At the ML-r2SCAN level, PbAu2Gd2 [P1] shows a volume of 24.9 Å³ per atom.

At the ML-r²SCAN+rVV10 with HSE06 band edges level, I-43d Th3P4(110) on Pm-3m BaSnO3(110), fit 3 shows a barrier height for electrons going from the substrate to the film of 0.75 eV.

At the ML-r²SCAN shifted to the HSE06 gap level, Rb2B2Se3O10 [Pnma] shows a double refraction at long wavelengths of 0.079.

According to ML-HSE06, Sr4SnS5 [I4] has an estimated minimum direct band gap with spin-orbit coupling of 2.84 eV.

At the ML-r2SCAN level, GaZn3Ag4La2 [P-4m2] shows an elastic stiffness C66 of 2.9 GPa.

According to ML-r2SCAN, Ca2BN2Cl [Pnma] (at 300 K) has a median free path ℓ of the phonons that carry heat of 14.6 nm.

According to ML-r2SCAN, SnGaRh2Sr [I4mm] has a g(EF) of 0.389 per eV per atom.

At the ML-r²SCAN+rVV10 level, GeSbF7 [P-1] shows an atomisation energy per atom including spin-orbit effects of 3.95 eV atom⁻¹.

According to ML-r2SCAN, InYBaO4 [P2_1/c] has a vibrational Helmholtz free energy at 200 K of 35.9 meV/atom.

At the ML-r2SCAN level, Mg15Al [Pmm2] shows a hyperbolic window width of 0.000 eV.

At the ML-r²SCAN+rVV10 level, vanadium ditelluride (VTe2) [P2_1/m] shows a vibrational Helmholtz free energy at 200 K of -6.2 meV/atom.

According to ML-r2SCAN, TiTa2Ni [P4mm] has an elastic stiffness C66 of 63.6 GPa.

According to ML-r2SCAN, TiMg2SiN4 [Pmn2_1] has a phonon zero-point energy EZP of 89 meV/atom.

At the ML-r²SCAN+rVV10 level, Y2SiTe [R-3m] shows an absorptive part ε2 of the interband dielectric function averaged from 800 to 2500 nm of 12.1.

According to ML-r2SCAN, scandium hexaboride (ScB6) [Pm-3m] has a vibrational Helmholtz free energy at 600 K of 35 meV/atom.

At the ML-r2SCAN level, Mg(HF2)2 [Fddd] shows a universal elastic anisotropy index of 2.41.

At the ML-r²SCAN + SOC level, Li3SbSe2S2 [C2] shows a conduction-electron spin splitting of 1.2 meV.

According to ML-r2SCAN, potassium phosphide (K3P) [P6_3/mmc] has a hole polaron binding energy of 82 meV.

According to ML-r2SCAN, HgCuAgSbS4 [P4/mmm] has a B of 54 GPa.

According to ML-r2SCAN, Ba2AgAu4Ga3 [Pm] has an atomisation energy per atom including spin-orbit effects of 3.52 eV atom⁻¹.

According to ML-r2SCAN, YAlSb [I4/mmm] has a longitudinal sound velocity of 4.66 km s⁻¹.

According to ML-r2SCAN, OAu4 [C2/m] has an Im ε_inter at ħω = 1 eV of 23.3.

At the ML-r²SCAN+rVV10 and r²SCAN level, CdCa2AsP [Cmc2_1] shows a maximum longitudinal piezoelectric coefficient d33* of 11.7 pC/N.

At the ML-r2SCAN level, Mg5PdGa4 [P4/mmm] shows a λ at the reflectance dip of 448 nm.